Learned estimates of DFT results for real and hypothetical materials.

When the (21-30) face of GePbSe3Sn (space group P3m1, #156) is calculated with ML-r2SCAN, the VBM depth below vacuum is 4.60 eV.

We ran ML-r2SCAN on O7Sb2Sr2 (space group P-1, #2) (remark: without LO-TO splitting) and found that its highest Γ-point phonon frequency is 785 cm-1.

When the (021) surface of La2ZnO4 (space group C2/m) (from the bulk band edges) is calculated with ML-r2SCAN, the VBM depth below vacuum is 5.31 eV.

When Pt alloyed with Hf (T = 500 K) is calculated with ML-r2SCAN, the Gibbs free energy of grain boundary segregation is -0.07 eV.

When amorphous As32Ti5Se40Te23 is calculated with ML-r2SCAN+rVV10 (remark: a learned potential made the glass), the mass density (ρ) is 4.78 g/cm^3.

We ran ML-r2SCAN+D4 on the (031) face of IO9PrV2 (space group Pbcm, #57) (remark: 4f levels left out) and found that its VBM depth below vacuum is 7.44 eV.

We ran ML-r2SCAN+U on MnWMoO6 (manganese tungsten molybdenum oxide) (space group Pc, #7) and found that its K0 is 182 GPa.

We ran ML-r2SCAN on ZnReO3 (zinc rhenium oxide) (space group R32, #155) (at 300 K) and found that its phonon thermal conductivity of the isotopically pure crystal is 3.9 W/(m·K).

When the (100) face of BaSnNbN3 (barium tin niobium nitride) (space group C2, #5) is calculated with ML-r2SCAN, the surface energy γ is 0.68 J m⁻².

We ran ML-r2SCAN with HSE06 band edges on ErGa3 on AlGaN2(000-1) (remark: this method failed a lab check; 4f levels left out) and found that its n-type SBH is 2.00 eV.

We ran ML-r2SCAN+rVV10 on amorphous Al0.52Mg0.23Hf0.18Nb0.07O1.545 (remark: a learned potential made the glass) and found that its mass density (ρ) is 4.78 g/cm^3.

We ran ML-r2SCAN with HSE06 band edges on Ga2AsSb(001) contacted by V2Ga5 (remark: this method failed a lab check) and found that its n-type SBH is 0.19 eV.

When FeAs4 (iron arsenide) (space group C2/c, #15) (temperature: 300) is calculated with ML-r2SCAN, the average lattice thermal conductivity κL at 300 K without isotope scattering (Boltzmann transport equation, r2SCAN) is 21.1 W/(m·K).

When a vanadium dopant on a Sb site in RbSb2 (rubidium antimonide) (space group C2/m, #12) is calculated with ML-r2SCAN+rVV10 with HSE06 band edges (remark: further charges may be stable), the acceptor ionization energy (0/-1) is 0.59 eV.

When the H_i defect in Be7HgPo4Te4 (space group C2, #5) is calculated with an ML model of the study of a defect (r2SCAN, against HSE06's band edges) (remark: further charges may be stable), the energy of formation of the defect with the Fermi energy at the gap centre, in the growth limit that favours it is 1.31 eV.

We ran ML-r2SCAN+rVV10 with HSE06 band edges on Fe on S's site in MnFe2S4 (space group I-4) (in the growth that favours it most) (remark: further charges may be stable) and found that its formation energy ΔEf with the Fermi level at the center of the bandgap is 2.88 eV.

When SrNb2O6 (strontium niobium oxide) (space group P63, #173) is calculated with ML-r2SCAN, the E_form is -3.07 eV per atom.

We ran ML-r2SCAN+rVV10 on InPtF4 (indium platinum fluoride) (space group Pnma, #62) and found that its K0 is 54 GPa.

We ran ML-r2SCAN and r2SCAN+rVV10 on Mg2SeTe2Zn (space group Cmc21, #36) and found that its static k value is 8.0.

When the (110) face of MgTa2N4 (magnesium tantalum nitride) (space group Fd-3m, #227) (from the bulk band edges) is calculated with ML-r2SCAN, the VBM depth below vacuum is 4.40 eV.

We ran ML-r2SCAN+rVV10 on amorphous Hf65Zr35 oxide (remark: a learned potential made the glass) and found that its energy of formation ΔEf is -3.71 eV per atom.

When the a-SiO2/a-HfO2 interface with Sc–Po oxide interlayer (cation ratio 50:50, total cation dose 10.9×10¹⁴ cm⁻²) is calculated with ML-r2SCAN (remark: a learned potential made the glass; this method failed a lab check; the HfO2 is largely crystalline), the threshold voltage shift is -0.675 V.

When the (110) face of MoO3 (molybdenum oxide) (space group P4bm, #100) is calculated with ML-r2SCAN, the surface energy γ is 0.38 J m⁻².

We ran ML-r2SCAN with HSE06 band edges on InAlP2(001) contacted by ReO3 (remark: this method failed a lab check) and found that its n-type SBH is 1.55 eV.

When the HfO2/largely disordered AlAu interface is calculated with ML-r2SCAN (remark: a learned potential made the glass; this method failed a lab check), the effective gate work function φm,eff is 3.64 eV.

We ran ML-r2SCAN+U on BLaS3 (space group I4/mmm, #139) and found that its predicted E_gap is 1.96 eV.

When Si(110) contacted by ScCo is calculated with ML-r2SCAN with HSE06 band edges (remark: this method failed a lab check), the n-type SBH is 0.28 eV.

We ran ML-r2SCAN+rVV10 on amorphous B35Si33In32 oxide (remark: a learned potential made the glass) and found that its mass density (ρ) is 3.73 g/cm^3.

When the Ba0.5Sr0.5HfO3/SrZr0.5Hf0.5O3 heterojunction, coherently strained to (001)-oriented SrSnO3 is calculated with an ML model of a dielectric-dependent hybrid with spin–orbit coupling (remark: this method failed a lab check), the Ec(second layer) - Ec(first layer) is 0.10 eV.

We ran ML-r2SCAN on N6Na3O12Rh (space group R-3m, #166) and found that its hole mass is 4.0 mₑ.

When AuGaS2 (gold gallium sulfide) (space group Pc, #7) is calculated with ML-rev-vdW-DF2, the predicted E_gap is 1.30 eV.

When amorphous Cr68Si25Ir7 is calculated with ML-r2SCAN (remark: a learned potential made the glass; the modulus is about 15% above a fully relaxed glass's), the Young's modulus is 153 GPa.